Within ML-r²SCAN+U, the (100) surface of CaNb2O6 (C2/m) is found to have a surface energy of 0.91 J/m².
Within ML-r²SCAN+rVV10, the Ta3SeO3 (12-30) surface (P63/m) is found to have a surface energy of 1.20 J/m².
Within ML-r²SCAN, the Cu5Si2 (010) surface (Cmcm) is found to have a surface energy of 1.13 J/m².
the GaLa3N (310) surface (Pm-3m) was studied in ML-r²SCAN, where its surface energy equals 0.96 J/m².
the Au6Rb12O (0001) surface (R-3) was studied in ML-r²SCAN, where its surface energy equals 0.12 J/m².
The (31-42) surface of Tl3AsS3 (R3m) was studied in ML-r²SCAN+rVV10, where its surface energy equals 0.35 J/m².
the TiScMnO5 (110) surface (Pbca) was studied in ML-r²SCAN+U, where its surface energy equals 1.06 J/m².
Within ML-r²SCAN, the (101) surface of Hf3Pd3In2 (P4/nbm) is found to have a surface energy of 1.58 J/m².
Within ML-r²SCAN+rVV10, the BiMn2Sb9Se4S8 (001) surface (Amm2) is found to have a surface energy of 0.26 J/m².
the HfCaN2 (210) surface (Fd-3m) was studied in ML-r²SCAN+rVV10, where its surface energy equals 1.86 J/m².
the PdRu3Nd2 (0001) surface (R-3m) was studied in ML-r²SCAN, where its surface energy equals 1.53 J/m².
the ordered TiGe0.5Si0.5 (122) surface (Amm2) was studied in ML-r²SCAN, where its surface energy equals 1.47 J/m².
the FeTl2LiF6 (110) surface (Fm-3m) was studied in ML-r²SCAN, where its surface energy equals 0.31 J/m².
the Cd2GeSe4 (103) surface (I-42m) was studied in ML-r²SCAN, where its surface energy equals 0.38 J/m².
Within ML-r²SCAN, the Mg2SbH (110) surface (P4/nmm) is found to have a surface energy of 0.47 J/m².
The (111) surface of ThMg2 (Fd-3m) was studied in ML-r²SCAN, where its surface energy equals 1.02 J/m².
Within ML-r²SCAN, the Cu3Pd5 (111) surface (Fmmm) is found to have a surface energy of 1.66 J/m².
Within ML-r²SCAN, the In3Th10P3 (11-22) surface (P-62m) is found to have a surface energy of 1.18 J/m².
Within ML-r²SCAN, the platinum diantimonide (203) surface (P4/mbm) is found to have a surface energy of 0.85 J/m².
the Fe2C7O7S2 (121) surface (Pnma) was studied in ML-r²SCAN+rVV10, where its surface energy equals 0.14 J/m².
Within ML-r²SCAN, the (10-12) surface of Ti2TaW2C5 (P63/mmc) is found to have a surface energy of 2.98 J/m².
Within ML-r²SCAN, the HgNbCr (001) surface (P4/nmm) is found to have a surface energy of 0.62 J/m².
the BiAu9Sr2 (10-14) surface (R-3m) was studied in ML-r²SCAN, where its surface energy equals 0.75 J/m².
the SnSeS (001) surface (Pnma) was studied in ML-r²SCAN, where its surface energy equals 0.09 J/m².
The (10-10) surface of Mo3B2S9 (P-62m) was studied in ML-r²SCAN+rVV10, where its surface energy equals 1.19 J/m².
the scandium monosilicate (110) surface (P21/c) was studied in ML-r²SCAN, where its surface energy equals 1.01 J/m².
Within ML-r²SCAN+rVV10, the Ga5Li (10-11) surface (P6/mmm) is found to have a surface energy of 0.57 J/m².
The (001) surface of Nb3S (I-42m) was studied in ML-r²SCAN+rVV10, where its surface energy equals 2.11 J/m².
The (114) surface of InSn2I5 (I4/mcm) was studied in ML-r²SCAN+rVV10, where its surface energy equals 0.21 J/m².
Within ML-r²SCAN, the Mg3Nd5Ca (10-13) surface (P63/mcm) is found to have a surface energy of 0.85 J/m².
Within ML-r²SCAN, the Ga3La2Ba4Si3 (0001) surface (P-3m1) is found to have a surface energy of 0.30 J/m².
Within ML-r²SCAN, the SbTa7O19 (0001) surface (P-6c2) is found to have a surface energy of 1.07 J/m².